Crystal  Space group  Case  Method  Result
SrCaMgSbAs  Cmc21  at 300 K  ML-r²SCAN+rVV10  κL (isotopically pure) 2.59 W/m·K
CsGaP₂  P4̄2₁m  temperature: 300  ML-r2SCAN  direction-averaged phonon thermal conductivity of the isotopically pure crystal at room temperature from the Boltzmann transport equation with r2SCAN 1.88 W/m·K
TaAg8Ge7Si8P24  Cm  at 300 K  ML-r2SCAN  κL (isotopically pure) 2.51 W/m·K
Hg₂P₃AtSe₂Cl₂  C2/c  at 300 K  ML-r²SCAN+rVV10  κL (isotopically pure) 0.81 W/m·K
ordered Hf₀.₅Zr₀.₅O₂  I4̄m2  at 300 K  ML-r2SCAN  κL (isotopically pure) 13.1 W/m·K
Mg2CdWO6  P21  at 300 K  ML-r2SCAN  κL (isotopically pure) 3.4 W/m·K
HoAlTe₃  C2/m  at 300 K  ML-r²SCAN+rVV10  κL (isotopically pure) 2.40 W/m·K
ordered Ba₀.₅Ca₀.₅Te  P4/mmm  at 300 K  ML-r²SCAN+rVV10  κL (isotopically pure) 3.9 W/m·K